# Learned estimates of DFT results for known or invented materials (not calculations)

When P-6m2 MoP(10-11) on I-42d CuGaS2(110) is calculated with ML-r2SCAN+rVV10 (remark: this method failed a lab check), the separation work is 1.74 J/m2.
We ran ML-r2SCAN+rVV10 on hexagonal Ru (0001) with a cubic LaSn3 (111) overlayer (remark: this method failed a lab check) and found that its separation work is 2.96 J/m2.
When I-4 Ni3P(100) on R-3c Ga2O3(10-11) is calculated with ML-r2SCAN+rVV10 (remark: this method failed a lab check), the separation work is 1.71 J/m2.
We ran ML-r2SCAN+rVV10 on cubic ScF3 (110) with a cubic BaO (100) overlayer, coincidence cell 2 (remark: this method failed a lab check) and found that its separation work is 0.48 J/m2.